None of the values below was calculated or measured; each is a machine-learned estimate of what the named method would yield. Some random noise has been added.

With exchange and correlation described by ML-HSE, the association energy (neutral pair from neutral constituents, energy released on pairing) for the H-P pair (H_{N}–P_{N}) in boron nitride (BN) (F-43m, cubic) is 1.6 eV.
ML-HSE E$_{bind}$ (energy released on pairing) for neutral defects for a defect pair of Bi incorporated on the Zr sublattice and F incorporated on the O sublattice (Bi$_{\mathrm{Zr}}$–F$_{\mathrm{O}}$) in baddeleyite (zirconia): 1.6 eV.
The short answer is that the ML-HSE binding energy for neutral defects (positive means attraction) for the platinum-antimony pair ($\mathrm{Pt_{Ge}}$–$\mathrm{Sb_{Ge}}$) in rutile germanium oxide is 2.8 eV.
When a palladium interstitial defect next to a gold interstitial defect in zinc-blende aluminum arsenide is treated with ML-HSE, the binding energy (positive if they attract) (between neutral defects) is 1.2 eV.
According to ML-HSE, the binding energy (positive if they attract) (between neutral defects) for the Na–Zr complex (Na_Ge–Zr_i) in α-quartz GeO2 equals 8.60 eV.
Applied to Be on Ga's site next to O on As's site in CuAu-I ordered InGaAs2 (P-4m2, an ordered alloy), ML-HSE gives the binding energy of the complex for neutral pair from neutral constituents (positive = bound) as about 1.3 eV.
The ML-HSE functional places the complex binding energy (neutral pair from neutral constituents, positive if bound) for Niᵢ-Ptᵢ in 2H-MoS₂ at 0.9 eV.
The ML-HSE association energy (positive = bound) for neutral defects for the Br_C–Alᵢ complex in cubic diamond (carbon) is about 0.4 eV.
Note that the ML-HSE E$_{b}$ for neutral defects (positive = bound) for the tellurium–antimony complex (TeN–SbN) in aluminum nitride is 0.34 eV.
Entry for As on O's site next to F on O's site in cubic Y2O3 (Ia-3): ML-HSE pairing energy for neutral pair from neutral constituents (energy released on pairing) = about 3.6 eV.
For a hydrogen-for-sulfur substitution next to the molybdenum self-interstitial (H$_{S}$–Mo$_{i}$) in molybdenite (moly disulfide) (P6$_{3}$/mmc), the E$_{bind}$ (neutral defects, energy cost of separating the pair) expected from ML-HSE is about 1.75 eV.
Density functional theory with ML-HSE puts the pair binding strength (energy by which the neutral pair lies below its separate neutral constituents) for a pair of adjacent defects in MoTe2 monolayer comprising an adsorbed zinc atom and oxygen on the Mo sublattice at about 2.3 eV.
Evaluating the binding energy (positive if they attract) (between neutral defects) for a vanadium-on-Ti substitution next to a Si-on-O substitution in tetragonal SrTiO<sub>3</sub> with ML-HSE gives 2.6 eV.
For a defect pair of the Li interstitial and Ti on the Hf site in o-hafnia (Pca21), the ML-HSE pair binding energy for neutral pair from neutral constituents (energy released on pairing) is 1.7 eV.
In ML-HSE, the pair binding energy (neutral defects, positive if bound) associated with a pair made of a substitutional Pt impurity at the Mo site and a substitutional Al impurity at the Mo site (Pt<sub>Mo</sub>–Al<sub>Mo</sub>) in 2H-molybdenum(IV) sulfide (P6<sub>3</sub>/mmc) is about 0.6 eV.
